These calculated values have been blurred a little, so none is exact.

Within approximate DFT-r2SCAN, the association energy (F(O)^+ + N(O)^- ⇌ (F(O)-N(O))^0, isolated defects minus complex) for a F-for-O substitution neighboring a N-for-O substitution (F(O)–N(O)) in rutile SnO2 comes to 0.71 eV.
The approximate PBE0 association energy (N(O)^- + V(O)^+ ⇌ (N(O)-V(O))^0, isolated defects minus complex) for N on O's site next to a vacancy of O in cubic Y2O3 (Ia-3) is 0.30 eV.
What does approximate DFT-HSE06 give for the association energy (E_F at the CBM, isolated defects minus complex) of Ge on a lattice site neighboring a monovacancy (Ge(C)–V(C)) in C (Fd-3m, #227)? 8.16 eV.
Next is a S-for-As substitution neighboring a S-for-As substitution (S(As)–S(As)) in zincblende GaAs (F-43m, #216) (remark: the host may rearrange around S_As–S_As(0)), where approximate DFT-HSE06 puts the association energy (E_F at the CBM, isolated defects minus complex) at about -0.29 eV.
Approximate DFT-r2SCAN association energy (B(Si)^- + Ti(Hf)^0 ⇌ (B(Si)-Ti(Hf))^-, isolated defects minus complex) for a B-for-Si substitution neighboring a Ti-for-Hf substitution (B(Si)–Ti(Hf)) in HfSiO4 (I41/amd, #141): about 0.02 eV.
The predicted association energy (F(O)^+ + F(O)^+ ⇌ (F(O)-F(O))^2+, isolated defects minus complex) for a F-for-O substitution neighboring a F-for-O substitution (F(O)–F(O)) in baddeleyite (ZrO2), using approximate DFT-HSE06, is about -0.18 eV.
We report the approximate DFT-r2SCAN association energy (B(Si)^0 + C(O)^0 ⇌ (B(Si)-C(O))^0, isolated defects minus complex) for a B-for-Si substitution neighboring a C-for-O substitution (B(Si)–C(O)) in alpha-quartz SiO2 (P3221, #154) as about 3.62 eV.
In the case of a C-for-Si substitution neighboring interstitial Li (C(Si)–Li(i)) in alpha-quartz SiO2 (P3221, #154) (remark: C_Si–Li_i can rearrange into a lower defect; some electrons of C_Si(-2) may be the host's own; the host may rearrange around C_Si(-2); the host may rearrange around Li_i(-1)), the association energy (E_F at the CBM, isolated defects minus complex) from approximate DFT-HSE06 is about 1.9 eV.
System: B on C's site next to O on C's site in C (Fd-3m); functional: approximate DFT-HSE06; association energy (B(C)^- + O(C)^+ ⇌ (B(C)-O(C))^0, isolated defects minus complex): 3.2 eV.
For reference, the approximate DFT-r2SCAN association energy (Ga(As)^2- + V(As)^- ⇌ (Ga(As)-V(As))^3-, isolated defects minus complex) for Ga on the As site neighboring an As-site vacancy (Ga(As)–V(As)) in zincblende GaAs (F-43m, #216) (remark: Ga_As–v_As(-3) can rearrange into a lower defect; Ga_As–v_As can rearrange into a lower defect; v_As can rearrange into a lower defect) is about 0.1 eV.
Density functional theory with approximate DFT-HSE06 puts the association energy (B(Ge)^- + B(Si)^- ⇌ (B(Ge)-B(Si))^2-, isolated defects minus complex) for B on Ge's site next to B on Si's site in zinc-blende SiGe (F-43m, an ordered alloy) (remark: B_Si(-1) can rearrange into a lower defect) at about -1.04 eV.
For Hf on Al's site next to a vacancy of O in alpha-Al2O3 (R-3c), approximate DFT-r2SCAN gives the association energy (Hf(Al)^+ + V(O)^0 ⇌ (Hf(Al)-V(O))^+, isolated defects minus complex) as 0.24 eV.
For a Li-for-Zn substitution neighboring a Li-for-Zn substitution (Li(Zn)–Li(Zn)) in ZnGaInO4 (P2/m, #10, an ordered alloy) (remark: the host may rearrange around Li_Zn–Li_Zn(0)), approximate PBE0 gives the association energy (Li(Zn)^0 + Li(Zn)^0 ⇌ (Li(Zn)-Li(Zn))^0, isolated defects minus complex) as about 0.41 eV.
Evaluating the association energy (Hf(Al)^+ + V(Al)^2- ⇌ (Hf(Al)-V(Al))^-, isolated defects minus complex) for a Hf-for-Al substitution neighboring an Al-site vacancy (Hf(Al)–V(Al)) in θ-Al2O3 (C2/m, #12) with approximate DFT-HSE06 gives about 0.93 eV.
Within approximate DFT-r2SCAN, the association energy (Mg(Hf)^0 + V(O)^2+ ⇌ (Mg(Hf)-V(O))^2+, isolated defects minus complex) for a Mg-for-Hf substitution neighboring an O-site vacancy (Mg(Hf)–V(O)) in ZrHfO4 (Pc, #7, an ordered alloy) (remark: the host may rearrange around Mg_Hf–v_O(+2); a lower state of Mg_Hf–v_O(+2) may be missing; the host may rearrange around Mg_Hf(0)) comes to about 1.09 eV.
Checked the approximate DFT-HSE06 association energy (E_F at midgap, isolated defects minus complex) for Ge on Si's site next to S on C's site in 4H-SiC (P63mc) and got about 0.2 eV.
Evaluating the association energy (E_F at the VBM, isolated defects minus complex) for a Mg-for-Cu substitution neighboring a Cu-site vacancy (Mg(Cu)–V(Cu)) in cuprite (Cu2O) (remark: the host may rearrange around v_Cu(0)) with approximate DFT-HSE06 gives about 1.86 eV.
